Approximate values from a learned model for known or invented materials:

Cu2Ge7TeS13 [Pnma] was studied in ML-r2SCAN, where its electronic permittivity equals 7.3.
Within ML-HSE06, Dy2Mn3S5O19F5 [P21] is found to have an electronic permittivity of 2.5.
Within ML-r2SCAN, Li2US2O10 [Cc] is found to have an electronic permittivity of 2.7.
Within ML-r2SCAN, Lu2Ba4O9 [C2/c] is found to have an electronic permittivity by r2SCAN of 3.8.